Estimated by a model fitted to DFT

{"formula": "P3̄m1 La₂O₃(0001) covered by P2₁/m Zn₃Mo₂O₉(001)", "xc": "ML-predicted r²SCAN+rVV10", "work of separation [J/m²]": 1.28}